Crystal, Symmetry, Case, Theory, Remark, ε(0/-1) − E_v [eV]
silver orthothiophosphate, Pmn2₁, Sr_Ag, ML-r2SCAN with HSE06 band edges, further charges may be stable, 2.0
YAmV₂O₈, I-4m2, Fe_Am, ML-HSE06, further charges may be stable, 1.9
KCu₂NbSe₄, Ama2, vanadium-for-Cu substitution, ML-r2SCAN+rVV10 with HSE06 band edges, further charges may be stable, 1.8
BaMgSn₂Se₆, C2/c, V_Sn, ML-HSE06, further charges may be stable, 1.3
aluminium orthovanadate, Cmcm, Hf_V, ML-r2SCAN with HSE06 band edges, further charges may be stable, 1.9
CaCdSi2P4, I-4, Ca on Si's site, ML-r2SCAN with HSE06 band edges, further charges may be stable, 0.5
barium zinc oxide, P3₁21, N_O, ML-r2SCAN with HSE06 band edges, further charges may be stable, 2.2
C₁₀H₈Cl₄O₆Pb, C2/c, N_O, ML-r2SCAN+rVV10 with HSE06 band edges, further charges may be stable, 2.0
ordered Mg₀.₂₅Hg₀.₅Cd₀.₂₅Te, I-42m, Co_Cd, ML-r2SCAN+rVV10 with HSE06 band edges, further charges may be stable, 1.2
BeGeN2, I-42d, Mn on Ge's site, ML-HSE06, further charges may be stable, 2.1
Y₃Al₂In₇As₂P₁₀, P3m1, V_P, ML-r2SCAN with HSE06 band edges, further charges may be stable, 0.8
Ba₈Al₁₀O₅(BO₃)₁₂, P-1, C_O, ML-r2SCAN with HSE06 band edges, further charges may be stable, 3.4
half-Heusler TbPtSb, -, Mn_Sb, ML-HSE06, further charges may be stable; 4f levels left out, 0.1
Mg3TeO6, R-3, Cl on O's site, ML-HSE06, further charges may be stable, 4.4
ordered Mg₀.₂₅Zn₀.₇₅As, Cccm, O_As, ML-HSE06, further charges may be stable, 0.3
LuLa₃O₆, C2, V_O, ML-DD-RSH-CAM, further charges may be stable, 5.8
ordered PbZr₀.₂₅Ti₀.₇₅O₃, I4mm, Cr_Zr, ML-r2SCAN with HSE06 band edges, further charges may be stable, 1.2
KAlSiO4, Pna21, Al on Si's site, ML-r2SCAN with HSE06 band edges, further charges may be stable, 2.3
ordered BeCdSn₂As₀.₁₂₅P₃.₈₇₅, P1, V_P, ML-r2SCAN with HSE06 band edges, further charges may be stable, 0.8
NaAuH3, #2, holmium replacing sodium, ML-r2SCAN with HSE06 band edges, further charges may be stable; 4f levels left out, 2.7
BaCuSb, P6₃/mmc, Sbᵢ, ML-r2SCAN with HSE06 band edges, further charges may be stable, 0.0
RbTlGeOSe₂, C2/m, Cl_O, ML-DD-RSH-CAM, further charges may be stable, 1.9
ordered AgAlTe₁.₅S₀.₅, C2, V_Ag, ML-r2SCAN+rVV10 with HSE06 band edges, further charges may be stable, 0.1
BeZnP₄, P4₃, B_P, ML-HSE06, further charges may be stable, 0.7
ordered CuIn₀.₅Ga₀.₅TeSe, C2, Sb_Se, ML-r2SCAN+rVV10 with HSE06 band edges, further charges may be stable, 0.2
BaAg2SnS4, I222, Ag on Ba's site, ML-HSE06, further charges may be stable, 0.0
Ag2AlGaTe4, I-4, As on Te's site, ML-r2SCAN with HSE06 band edges, further charges may be stable, 0.3
ReOS, R3m, F_O, ML-r2SCAN+rVV10 with HSE06 band edges, further charges may be stable, 1.3
ordered W₀.₅Mo₀.₅TeSe, P-6m2, As_Te, ML-r2SCAN+rVV10 with HSE06 band edges, further charges may be stable, 0.2
Ca₃ZnS₄, P-43m, N_S, ML-r2SCAN with HSE06 band edges, further charges may be stable, 1.6
Ra₂P₂S₆, P31m, Raᵢ, ML-HSE06, further charges may be stable, 2.8
CrAsTe, P213, interstitial As, ML-r2SCAN with HSE06 band edges, further charges may be stable, 0.7